At the ML-r²SCAN+rVV10 level, amorphous Ni92Zr8 oxynitride with 62% N (remark: a learned potential made the glass) shows a formation energy of -0.42 eV per atom. According to ML-r2SCAN, a-Fe78B15La7 (remark: a learned potential made the glass) has a formation energy of 0.08 eV per atom. At the ML-r²SCAN+rVV10 level, amorphous Y55Si45 oxide (remark: a learned potential made the glass) shows a formation energy of -3.49 eV per atom. According to ML-r²SCAN+rVV10, melt-quenched amorphous SiO2-MgO-P2O5 (molar ratio 80.2:18.3:1.5) (remark: a learned potential made the glass) has a formation energy of -2.94 eV per atom. According to ML-r²SCAN+rVV10, melt-quenched amorphous Se52Ge37As11 (remark: a learned potential made the glass) has a formation energy of -0.12 eV per atom. According to ML-r²SCAN+rVV10, melt-quenched amorphous Y2O3–Al2O3–ZrO2–HfO2 (40.9 mol% Y2O3, 16.5 mol% Al2O3, 20.5 mol% ZrO2, 22 mol% HfO2) (remark: a learned potential made the glass) has a formation energy of -3.70 eV per atom. According to ML-r²SCAN+rVV10, melt-quenched amorphous Te45Se45Ge10 (remark: a learned potential made the glass) has a formation energy of 0.01 eV per atom. According to ML-r2SCAN, a-Fe61P29B10 (remark: a learned potential made the glass) has a formation energy of -0.11 eV per atom. According to ML-r²SCAN+rVV10, amorphous Si85Ba15 oxynitride with 53% N (remark: a learned potential made the glass) has a formation energy of -1.97 eV per atom. At the ML-r²SCAN+rVV10 level, melt-quenched amorphous Te44As42Se14 (remark: a learned potential made the glass) shows a formation energy of 0.09 eV per atom. According to ML-r²SCAN+rVV10, a-Co82C18 (2.153 g/cc) (remark: a learned potential made the glass) has a formation energy of 0.35 eV per atom. At the ML-r²SCAN+rVV10 level, amorphous Sr64B36 oxide (remark: a learned potential made the glass) shows a formation energy of -3.03 eV per atom. At the ML-r²SCAN+rVV10 level, melt-quenched amorphous S73Ge20As7 (remark: a learned potential made the glass) shows a formation energy of -0.16 eV per atom. At the ML-r²SCAN+rVV10 level, melt-quenched amorphous HfO2-Ta2O5-SiO2 (molar ratio 82.2:8.1:9.7) (remark: a learned potential made the glass) shows a formation energy of -3.55 eV per atom. At the ML-r²SCAN+rVV10 level, melt-quenched amorphous TiO2–SrO–Al2O3–GeO2 (60.7 mol% TiO2, 27.2 mol% SrO, 4.7 mol% Al2O3, 7.3 mol% GeO2) (remark: a learned potential made the glass) shows a formation energy of -3.24 eV per atom. According to ML-r²SCAN+rVV10, melt-quenched amorphous HfO2–MgO–Al2O3 (55.3 mol% HfO2, 38.3 mol% MgO, 6.4 mol% Al2O3) (remark: a learned potential made the glass) has a formation energy of -3.45 eV per atom. According to ML-r²SCAN+rVV10, melt-quenched amorphous ZnO–TiO2–Ta2O5 (50.8 mol% ZnO, 38.7 mol% TiO2, 10.5 mol% Ta2O5) (remark: a learned potential made the glass) has a formation energy of -2.63 eV per atom. At the ML-r²SCAN+rVV10 level, melt-quenched amorphous ZnO-In2O3-Ga2O3 (molar ratio 66.7:28.7:4.7) (remark: a learned potential made the glass) shows a formation energy of -1.68 eV per atom. According to ML-r²SCAN+rVV10, amorphous N53B47 oxide (remark: a learned potential made the glass) has a formation energy of -1.69 eV per atom. According to ML-r²SCAN+rVV10, amorphous Ni82Al18 oxynitride with 58% N (remark: a learned potential made the glass) has a formation energy of -0.67 eV per atom. According to ML-r²SCAN+rVV10, melt-quenched amorphous In2O3–SnO2–SiO2–Ga2O3 (44.4 mol% In2O3, 28.6 mol% SnO2, 21.1 mol% SiO2, 6 mol% Ga2O3) (remark: a learned potential made the glass) has a formation energy of -1.97 eV per atom. At the ML-r²SCAN+rVV10 level, melt-quenched amorphous Al64N36 (2.558 g/cc) (remark: a learned potential made the glass) shows a formation energy of -0.94 eV per atom. According to ML-r2SCAN, amorphous B76Ti14Mo5W5 (remark: a learned potential made the glass) has a formation energy of -0.27 eV per atom. At the ML-r²SCAN+rVV10 level, amorphous Sn42W33Se25 oxide (remark: a learned potential made the glass) shows a formation energy of -1.80 eV per atom.